{"compound": "GaBeON", "space_group": "#26", "method": "ML-r2SCAN", "mean linear thermal expansion at 300 K [ppm/K]": 4.9}
{"compound": "Sr-terminated orthorhombic perovskite-type SrHfO3(101) covered by Y(0001)", "method": "ML-r2SCAN+rVV10 with HSE06 band edges", "electron barrier [eV]": 1.15}